Estimates, from a fitted model

compound | ML-estimated elastic constant C11 [GPa]
NaZrK₅W₂O₁₁ 80
HoMn₂B₂C (I4/mmm, no. 139) 330
Mo₅PdC₂ 420
Pd₀.₈Ta₀.₂ (Fm3̄m, no. 225) 280
Ti₀.₉₅Ga₀.₀₅O₂ 300
VCa₂Ge 90
La₄Sn₃O₁₂ 260
As₂O₇ 51
Eu₀.₉₅Ca₀.₀₅ (Im3̄m, no. 229) 20
K₂CBr₆ 15
NbVAs 280
Sr(HO)₂ (P3̄m1, no. 164) 90
TiTa₀.₈₃₇₂B₀.₀₇₂₈ (Fm3̄m, no. 225) 200
Mg2Mn9Ni16 190
Y₂(FePd)₅ (P6/mmm, no. 191) 180
Ta₀.₉₂Ti₀.₀₈ 260